Approximate values: calculated results with some random noise added.

In approximate r2SCAN+rVV10 with HSE06 band edges, the valence band lineup (Li2CN2 measured from GaN) associated with tetragonal Li2CN2(213) on cubic GaN(110) is -0.6 eV.
With exchange and correlation described by approximate HSE06, the E_bind (positive means attraction) for neutral defects for the phosphorus–vacancy complex (PSi–VSi) in 3C-SiC (F-43m) (remark: P_Si–v_Si can rearrange into a lower defect; v_Si can rearrange into a lower defect) is 1.47 eV.
The entry for the molybdenum–oxygen complex (Mo_In–O_i) in bixbyite In2O3 records the approximate PBE0 E_bind (positive means attraction) for Mo_In³⁺ + O_i⁰ ⇌ (Mo_In-O_i)³⁺ as 0.16 eV.
We report the approximate PBE0 E_bind (positive means attraction) for O_N⁺ + V_N⁺ ⇌ (O_N-V_N)²⁺ for the oxygen–vacancy complex (ON–VN) in Si2N2O (Cmc2_1) (remark: v_N can rearrange into a lower defect) as -0.14 eV.
In approximate r2SCAN, the E_bind (positive means attraction) for Al_Hf⁻ + V_O²⁻ ⇌ (Al_Hf-V_O)³⁻ associated with the aluminum–vacancy complex (AlHf–VO) in o-HfO2 (Pca2_1) is about -0.19 eV.
The approximate HSE06 result for the (+/−) charge transition level below the CBM of the fluorine–strontium complex (FO–SrHf) in o-HfO2 (Pca2_1) (remark: the host may rearrange around F_O–Sr_Hf(+1)) is 5.19 eV.
The approximate HSE06 prediction for the E_bind (positive means attraction) for Fermi level in the middle of the gap of the lanthanum–strontium complex (LaHf–SrHf) in ordered Hf0.5Zr0.5O2 (Pc, ordered alloy phase) is about -0.4 eV.
Question: For Si0.4375Ge0.5625/Si0.03125Ge0.96875 on Si(001), what is the valence band lineup (Si0.4375Ge0.5625 measured from Si0.03125Ge0.96875) in approximate HSE06 + spin-orbit coupling? Answer: about -0.51 eV.
Result for the sulfur–vacancy complex (SO–VO) in alpha-quartz SiO2 (P3_221) (remark: S_O–v_O(-2) has rearranged away from the named sites; the host may rearrange around S_O–v_O(-2)), approximate HSE06 level, (−/2−) charge transition level above the VBM: about 7.28 eV.
Going by approximate r2SCAN+rVV10 with HSE06 band edges, the conduction band lineup (HgCdTe2 measured from CuI) for P-4m2 HgCdTe2(100) [zincblende (110)] on P63mc CuI(10-10) should be about -1.9 eV.
The E_bind (positive means attraction) for In_Ga⁰ + Zr_Ga⁺ ⇌ (In_Ga-Zr_Ga)⁺ for the indium–zirconium complex (InGa–ZrGa) in β-Ga2O3, according to approximate PBE0, is about -0.2 eV.
If you need the valence band lineup (ZnSe0.6875Te0.3125 measured from Zn0.1875Mg0.8125S) for the ZnSeTe (Te content 31.25%)/ZnMgS (Zn content 18.75%) heterojunction, strained to GaAs (001), approximate HSE06 + spin-orbit coupling gives 2.1 eV.
Note that the approximate r2SCAN+rVV10 with HSE06 band edges valence band lineup (BaZrO3 measured from BaMg2P2) for cubic BaZrO3(100) on trigonal BaMg2P2(10-11) is -2.9 eV.
The approximate HSE06 E_bind (positive means attraction) for Hf_Al⁻ + La_Al⁰ ⇌ (Hf_Al-La_Al)⁻ for Hf on Al's site next to La on Al's site in alpha-Al2O3 (R-3c) is 0.70 eV.
Approximate r2SCAN predicts the Arrhenius activation energy for diffusion for diffusion of the Ge_Ti-V_Ti complex in hcp Ti to be 2.9 eV.
The ΔΦBn for the Sn-doped a-Ti0.50Si0.50/Si contact (wide sample 9, dopant on Si site 2 in plane 1, coordination: 1 Ti + 4 Si), according to approximate r2SCAN (VASP, unrelaxed, spin orbit: False), is 0.11 eV.
For orthorhombic PbCl2(100) on orthorhombic Ca3SiO(100), the conduction band lineup (PbCl2 measured from Ca3SiO) expected from approximate r2SCAN+rVV10 with HSE06 band edges is about -0.56 eV.
